README: all listed values are machine-learned estimates of what the stated method would give and should not be cited as calculations or measurements. Some random noise has been added.

For the Sc interstitial at the interface that Si(111) forms with MgPd (remark: an idealized interface), the estimated r2SCAN best-site segregation energy is about -2.04 eV.
Estimated r2SCAN | NbN on Ge(110) with an extra Zr atom between lattice sites at the interface (remark: an idealized interface) | best-site segregation energy (interface minus semiconductor interior) | -4.2 eV
Our estimated r2SCAN estimate of the interface segregation energy (lowest-energy interface site minus semiconductor bulk site) for interstitial W at the interface between amorphous In0.9P0.1O1.6 and Si(001) (remark: an idealized interface; a learned potential made the glass) is -0.7 eV.
The value we adopt for the estimated r2SCAN interface segregation energy (lowest-energy interface site minus semiconductor bulk site) of the Zr interstitial at the Si(001) face beneath a layer of YRh (remark: an idealized interface) is -3.0 eV.
Using estimated r2SCAN, we find that the segregation energy (negative when the best interface site is more stable than a site inside the semiconductor) for one Pt atom in an interstitial position at the NbC/Si(001) interface (remark: an idealized interface) is -2.6 eV.
Within estimated r2SCAN, the energy of segregation (dopant at the optimal interface site minus dopant in the semiconductor) for an interstitial S atom at the boundary between Si(001) and a film of TiAl2 (relaxed from COD 1528043) (remark: an idealized interface) comes to -2.8 eV.
The estimated r2SCAN prediction for the interfacial segregation energy of interstitial Zr at the buried interface of TiNi2Ga-covered Si(001) (remark: an idealized interface) is -2.2 eV.
The estimated r2SCAN number for the segregation energy (final minus initial energy as the dopant leaves the semiconductor interior for the best interface site) of the HfSi2/SiGe(001) heterointerface hosting interstitial Co (remark: an idealized interface) is -2.8 eV.
We consider N occupying one Si site placed at the Ca5Ge3-on-Si(110) interface (remark: an idealized interface), for which the estimated r2SCAN interfacial segregation energy is -3.2 eV.
We report the estimated r2SCAN bulk-to-interface transfer energy (dopant energy at the best interface site minus that in the semiconductor) for an interstitial Nb atom at the boundary between Si(111) and a film of Re (remark: an idealized interface) as -1.4 eV.
According to estimated r2SCAN, the segregation energy for the Ti interstitial at the plane of contact between TiPt3 and Si(110) (remark: an idealized interface) equals -2.4 eV.
